Estimated by a model fitted to DFT

[ML-predicted DFT-r2SCAN] 4H-SiC, As interstitial migration, 1- charge state: migration barrier = 1.66 eV